| Formula | Theory | Remark | Result |
|---|---|---|---|
| InxAl1−xP (x = 0.875)/In0.6875Al0.3125As0.6875P0.3125 interface, (001) orientation, at the in-plane lattice constant of InP | ML-HSE06 + SOC | this method failed a lab check | VBM of In0.875Al0.125P relative to In0.6875Al0.3125As0.6875P0.3125 -0.22 eV |
| GaAs1−xPx (x = 0.125)/InxAl1−xP (x = 0.0625) interface, (001) orientation, at the in-plane lattice constant of Al0.5625In0.4375P | ML-HSE06 + SOC | this method failed a lab check | VBM of GaAs0.875P0.125 relative to In0.0625Al0.9375P 0.85 eV |
| ZnS0.625Te0.375/GaAs0.9375P0.0625 on In0.25Ga0.75As(001) | ML-HSE06 + SOC | this method failed a lab check | VBM of ZnS0.625Te0.375 relative to GaAs0.9375P0.0625 -0.48 eV |
| Si1−xGex (x = 0.65625)/Si1−xGex (x = 0.34375) interface, (001) orientation, at the in-plane lattice constant of Si0.25Ge0.75 | ML-HSE06 + SOC | this method failed a lab check | VBM of Si0.34375Ge0.65625 relative to Si0.65625Ge0.34375 0.17 eV |
| Zn0.625Cd0.375Se0.875Te0.125/InP on GaSb(001) | ML-HSE06 + SOC | this method failed a lab check | VBM of Zn0.625Cd0.375Se0.875Te0.125 relative to InP -0.21 eV |
| Hg0.5625Zn0.3125Mg0.125Se/InP0.6875Sb0.3125 on GaAs(001) | ML-HSE06 + SOC | this method failed a lab check | VBM of Hg0.5625Zn0.3125Mg0.125Se relative to InP0.6875Sb0.3125 -0.84 eV |
| Zn0.5Cd0.5Se/Cd0.0625Mg0.9375S on GaP(001) | ML-HSE06 + SOC | this method failed a lab check | VBM of Zn0.5Cd0.5Se relative to Cd0.0625Mg0.9375S 1.64 eV |
| In0.4375Al0.4375Ga0.125P0.625Sb0.375/In0.5Al0.5As0.75Sb0.25 on InP(001) | ML-HSE06 + SOC | this method failed a lab check | VBM of In0.4375Al0.4375Ga0.125P0.625Sb0.375 relative to In0.5Al0.5As0.75Sb0.25 -0.07 eV |
| Zn0.375Cd0.625S0.0625Se0.9375/AlAs1−xSbx (x = 0.5) interface, (001) orientation, at the in-plane lattice constant of In0.75Ga0.25As | ML-HSE06 + SOC | this method failed a lab check | VBM of Zn0.375Cd0.625S0.0625Se0.9375 relative to AlAs0.5Sb0.5 -0.93 eV |
| Al0.5625Ga0.4375Sb/InP on InAs(001) | ML-HSE06 + SOC | this method failed a lab check | VBM of Al0.5625Ga0.4375Sb relative to InP 0.66 eV |
| AlAs0.875P0.125/GaAs on In0.125Al0.875As(001) | ML-HSE06 + SOC | this method failed a lab check | VBM of AlAs0.875P0.125 relative to GaAs -0.63 eV |
| GaAs/Si1−xSnx (x = 0.0625) interface, (001) orientation, at the in-plane lattice constant of Ge | ML-HSE06 + SOC | this method failed a lab check | VBM of GaAs relative to Si0.9375Sn0.0625 -0.01 eV |
| In0.8125Ga0.1875As/In0.9375Al0.0625As on InP(110) | ML-HSE06 + SOC | this method failed a lab check | VBM of In0.8125Ga0.1875As relative to In0.9375Al0.0625As -0.02 eV |
| In0.125Al0.875As0.625P0.375/GaAs1−xPx (x = 0.125) interface, (001) orientation, at the in-plane lattice constant of InP | ML-HSE06 + SOC | this method failed a lab check | VBM of In0.125Al0.875As0.625P0.375 relative to GaAs0.875P0.125 -0.58 eV |
| ZnxMg1−xSe (x = 0.9375)/GaAs1−xPx (x = 0.625) interface, (001) orientation, at the in-plane lattice constant of GaAs0.375P0.625 | ML-HSE06 + SOC | this method failed a lab check | VBM of Zn0.9375Mg0.0625Se relative to GaAs0.375P0.625 -0.57 eV |
| Zn0.125Cd0.625Mg0.25Te/HgxMg1−xTe (x = 0.4375) interface, (001) orientation, at the in-plane lattice constant of InSb | ML-HSE06 + SOC | this method failed a lab check | VBM of Zn0.125Cd0.625Mg0.25Te relative to Hg0.4375Mg0.5625Te -0.02 eV |
| InAs/In0.375Al0.625As0.25Sb0.75 interface, (001) orientation, at the in-plane lattice constant of In0.375Al0.625Sb | ML-HSE06 + SOC | this method failed a lab check | VBM of InAs relative to In0.375Al0.625As0.25Sb0.75 -0.12 eV |
| Si0.375Ge0.5Sn0.125/In0.25Al0.75As on InP(110) | ML-HSE06 + SOC | this method failed a lab check | VBM of Si0.375Ge0.5Sn0.125 relative to In0.25Al0.75As 0.81 eV |
| Si1−xGex (x = 0.375)/InxGa1−xP (x = 0.5625) interface, (110) orientation, at the in-plane lattice constant of Ge | ML-HSE06 + SOC | this method failed a lab check | VBM of Si0.625Ge0.375 relative to In0.5625Ga0.4375P 0.55 eV |
| Si1−xGex (x = 0.46875)/InxAl1−xP (x = 0.875) interface, (110) orientation, at the in-plane lattice constant of Ge | ML-HSE06 + SOC | this method failed a lab check | VBM of Si0.53125Ge0.46875 relative to In0.875Al0.125P 0.52 eV |
| InP/In0.75Al0.25As0.125P0.875 interface, (001) orientation, at the in-plane lattice constant of InP | ML-HSE06 + SOC | this method failed a lab check | VBM of InP relative to In0.75Al0.25As0.125P0.875 0.00 eV |
| GaSb/In0.25Al0.4375Ga0.3125Sb interface, (001) orientation, at the in-plane lattice constant of InAs | ML-HSE06 + SOC | this method failed a lab check | VBM of GaSb relative to In0.25Al0.4375Ga0.3125Sb 0.10 eV |
| InP/ZnSe1−xTex (x = 0.6875) interface, (001) orientation, at the in-plane lattice constant of InP | ML-HSE06 + SOC | this method failed a lab check | VBM of InP relative to ZnSe0.3125Te0.6875 -0.30 eV |
| InAs1−xPx (x = 0.375)/Al0.625Ga0.375P0.25Sb0.75 interface, (001) orientation, at the in-plane lattice constant of GaSb | ML-HSE06 + SOC | this method failed a lab check | VBM of InAs0.625P0.375 relative to Al0.625Ga0.375P0.25Sb0.75 -0.34 eV |